Q: What does ML-r2SCAN meta-GGA give for FePd3 (space group I-42d)?
A: The plasma frequency is 4.76 eV.

Task: estimate the ML-r2SCAN meta-GGA result for a (110) slab of MgHfIn (space group F-43m).
Answer: surface energy per unit area 1.08 J/m2

Q: What does ML-r2SCAN meta-GGA give for Ca2AlF7 (space group P21/c)?
A: The high-frequency dielectric constant ε∞ (r2SCAN) is 2.12.

Q: What does ML-r2SCAN meta-GGA give for SiTaOxNy glass (Si:Ta = 82:18, O:N = 67:33) (remark: a learned potential made the glass)?
A: The estimated bandgap energy with band tails included is 2.39 eV.

Q: What does ML-r2SCAN meta-GGA give for Ir2HfPd (space group I4/mmm)?
A: The shear modulus is 127 GPa.

Task: estimate the ML-r²SCAN+rVV10 result for Al(111) on MgTiO3(10−14) (ilmenite type) (remark: this method failed a lab check).
Answer: ideal work of separation (W_sep) 1.00 J/m2

Task: estimate the ML-r2SCAN meta-GGA result for HgSi32C32 (space group P-3m1).
Answer: hole effective mass 0.83 m₀

Q: What does ML-r2SCAN meta-GGA give for HfPt3 on O-terminated diamond(001)?
A: The interfacial energy is -1.58 J/m2.